amorphous Zr35La28Hf19N18 oxide by ML-r2SCAN with HSE06's shift (remark: a learned potential made the glass; this method failed a lab check) → estimated optical gap E_opt from Tauc extrapolation 4.3 eV
amorphous Ge19Si14Te67 by ML-r2SCAN with HSE06's shift (remark: a learned potential made the glass; this method failed a lab check) → estimated optical gap E_opt from Tauc extrapolation 0.7 eV
amorphous Sr0.62K0.38O0.81 by ML-r2SCAN with HSE06's shift (remark: a learned potential made the glass; this method failed a lab check) → estimated optical gap E_opt from Tauc extrapolation 3.2 eV
amorphous Al0.53Zn0.47O1.265 by ML-r2SCAN with HSE06's shift (remark: a learned potential made the glass; this method failed a lab check) → estimated optical gap E_opt from Tauc extrapolation 3.6 eV